Approximate values from a learned model (not calculations).

When Ti2Ba in I4/mmm, no. 139 is calculated with ML-DFT-r2SCAN, the abs. cross section per particle volume (small sphere in water, 700–1350 nm) is 5.37 μm²/μm³.

When Mg5Au6Zn in Immm, no. 71 is calculated with ML-DFT-r2SCAN, the C66 is 52.2 GPa.

When Zn2In2O5 in R3m, no. 160 is calculated with ML-DFT-r2SCAN, the integrated molar absorption coefficient of the strongest IR band is 1816 km/mol.

We ran ML-DFT-r2SCAN on ReTeS in F-43m, no. 216 and found that its Re ε_r at 633 nm wavelength is 13.4.

When Nd2Y3Al8Co5Ni in Cmcm, no. 63 is calculated with ML-DFT-r2SCAN, the spectral reflectance R(λ) at 650 nm is 53.1 %.

We ran ML-DFT-r2SCAN on Na3BO3 in Cmme, no. 67 and found that its conduction-band polaron mass is 1.00 m0.

We ran ML-DFT-r2SCAN on Zr3Ti4N5 in Pmma, no. 51 and found that its abs. cross section per particle volume (small sphere in water, 400–700 nm) is 20.1 μm²/μm³.

When ScCaRh4In2 in P4/mmm, no. 123 is calculated with ML-DFT-r2SCAN, the bulk modulus is 138 GPa.